Formula & Symmetry & Case & Method & Remark & Result \\
\hline
ordered W$_{0.5}$Mo$_{0.5}$Se$_2$ & P$\bar{6}$m2, No. 187 & Mn atom occupying a Mo lattice site (Mn$_{Mo}$) & ML-r2SCAN+rVV10 with HSE06 band edges & further charges may be stable & transition level above valence band (+1/0) 0.3 eV \\
Al2Zr2O7 & C2/m & (010) surface, from the bulk band edges & ML-HSE06 hybrid DFT & - & ionization energy 7.6 eV \\
AlHfMo$_3$O$_8$ & C2/m, No. 12 & O$_{i}$ diffusion, path: the easiest & ML-r2SCAN+U on a learned potential's paths & - & migration barrier 0.9 eV \\
VP on ZnO(10-10) & - & - & ML-r2SCAN with HSE06 band edges & this method failed a lab check & electron barrier -0.1 eV \\